Machine-learning estimates for known or invented materials (not calculations).

ML-r²SCAN run on monoclinic CaTi8O6 (No. 10), (001) surface finished: surface energy γ = 1.1 J m-2
ML-r²SCAN+U+rVV10 run on Cu3Y9O16 (P42/m), (101) surface finished: surface energy γ = 1.3 J m-2
ML-r²SCAN+rVV10 run on amorphous Sn0.56Si0.29P0.15O2.075 (remark: a learned potential made the glass) finished: ΔE_form = -2.1 eV atom⁻¹
ML-r²SCAN with HSE06 band edges run on tetragonal LuVO4 (No. 88), F dopant on an O site (remark: further charges may be stable) finished: (+/0) defect level above the top of the valence band = 2.7 eV